# Approximate values from a learned model for real and hypothetical materials (not simulated directly)

Compound & Symmetry & Method & Predicted band gap [eV] \\
\hline
ordered In0.5Ga0.5Sn2 & Immm, no. 71 & ML-r2SCAN & 0.0 \\